Machine-learning estimates, not calculations

Crystal & Space group & Case & Functional & Remark & Result \\
\hline
ferroelectric orthorhombic hafnium oxide & - & lithium–nitrogen defect pair (Li$_{i}$–N$_{i}$) & surrogate HSE & - & binding energy (neutral defects, energy cost of separating the pair) 3.48 eV \\
zinc-blende silicon carbide & - & beryllium–oxygen defect pair (Be$_{Si}$–O$_{C}$) & surrogate HSE & shallow levels aren't counted & (+/0) CTL above the VBM 0.04 eV \\
monoclinic ZrO2 & P21/c & Ba on Zr's site next to Ca on Zr's site & ML-predicted HSE & shallow levels aren't counted & (2-/4-) CTL above the VBM 2.27 eV \\